In place of calculations or measurements, all entries below give a machine-learned model's estimate of what the named method would yield. Some random noise has been added.

The value we adopt for the estimated r2SCAN+rVV10 relaxed work of separation (cost per unit area of detaching the film, with the impurity on the more favourable face) of a film of Ag(001) on Al2O3(0001) (corundum structure) with an amount of B equivalent to 0.83 ML at the interface (remark: this method failed a lab check: a work of adhesion's change between two substrates) is about 1.4 J/m².
At the estimated r2SCAN level, the relaxed work of separation (impurity left on the energetically preferred surface) for a film of TiAl(101) on CaF2(111) (fluorite structure) with N at 1/4 monolayer coverage at the interface (remark: not checked against measurements) is 0.5 J/m².
Modelling the Pt(001)/Si3N4(0001) (β-silicon nitride structure) interface with a sheet density of 1.0e15 S atoms per cm² (remark: this method failed its lab check) with estimated r2SCAN+rVV10, one finds that the film-substrate work of separation (including relaxation, with the impurity remaining on the surface where it is more stable) is 0.4 J/m².
In the case of Ni(001) bonded to ZrO2(-111) (baddeleyite structure) with an amount of O equivalent to 0.38 ML in between (remark: not checked against measurements), the relaxed work of separation (cost per unit area of detaching the film, with the impurity on the more favourable face) from estimated r2SCAN is 0.7 J/m².
The estimated r2SCAN+rVV10 data give the relaxed adhesion energy (work per area to split the interface, minimized over which surface keeps the impurity) for Pt(111) bonded to VN(001) (rock salt structure) with O at an areal density of 7.6 nm^-2 in between (remark: this method has passed no lab check, and failed one on pairs that react) as 0.7 J/m2.
For La(111) on TaB(111) (CrB structure) with N at 0.71 monolayer coverage trapped beneath the film (remark: this method has passed no lab check, and failed one on pairs that react), the relaxed work of separation at the estimated r2SCAN+rVV10 level of theory is about 2.5 J/m².
Based on estimated r2SCAN+rVV10, the relaxed film-substrate work of separation for fluorite-type CaF2(110) covered first with S at 11.2 atoms per nm² and then with La(111) (remark: this method failed a lab check: a work of adhesion's change between two substrates) is estimated at 0.7 J/m².
The estimated r2SCAN+rVV10 value of the work of separation (relaxed separated slabs minus the joined interface, per unit area, with the impurity on its preferred side) for the In(101)/LiF(110) (rock salt structure) interface with Mn impurities at 9.7e14 cm⁻² (remark: this method failed a lab check: a work of adhesion's change between two substrates) is 0.6 J/m2.
Property: relaxed work of adhesion; system: the TiAl(101)/IrO2(100) (rutile structure) interface with 7.1 O atoms per square nanometre (remark: not checked against measurements); estimated r2SCAN value: 3.9 J/m².
